Estimates, from a fitted model

Columns: ML-estimated ΔH_f [eV per atom]; ML-estimated atomic volume Ω [Å³]; ML-estimated thermal conductivity [W/(cm K)]
Hf5Be3 = -0.16, 17.29, 0.19
Ti0.1In1.9O3.021 = -1.97, 12.76, 0.061
Lu2Se3 = -2.02, 27.0, 0.031
C2/m In13Fe4 = -0.02, 21.4, 0.026
K2FeC3N2O5 = -1.26, 15.64, 0.020
Y4Al23Si6 = -0.27, 18.38, 0.30
Ti6Ag5 = -0.04, 17.13, 0.33
Cs2CoF4 = -2.72, 20.1, 0.011
Yb5Fe2Ge10 = -0.57, 19.18, 0.037
In7Hg3 = -0.05, 25.1, 0.41
Pnma NaHg2NO5 = -0.68, 14.05, 0.011
Ba2Rh = -0.22, 38.2, 0.066
NaBrF4 = -1.63, 15.23, 0.009
Al1.7LaNi3.3 = -0.54, 15.69, 0.16
ErAsO4 = -2.72, 12.83, 0.09
K2Fe(TeO4)2 = -1.59, 14.86, 0.027
Te0.6566Se0.0134S2 = 0.00, 26.1, 0.014
Co3Si14Ni3Rh = -0.37, 13.25, 0.54
Y2ErRh12 = -0.39, 16.55, 0.21
Cl6GdKRb2 = -2.43, 33.1, 0.010
EuIr5 = -0.20, 17.23, 0.24
HoGdO3 = -3.86, 14.24, 0.024
I4/mmm CeN2 = -1.32, 13.04, 0.10
SrCo3TeSe3 = -0.71, 21.8, 0.013
FeI3 = -0.30, 35.6, 0.011
Pm-3m GaSi = 0.12, 17.77, 0.41
Pd2O = -0.33, 12.75, 0.12
HN3 = 0.43, 10.90, 0.032
Y3Fe4 = -0.10, 19.13, 0.047
La0.6Gd0.4H2.9 = -0.62, 11.02, 0.029
Hg2C6 = 0.50, 15.74, 0.27
GdBrWO4 = -2.68, 17.87, 0.022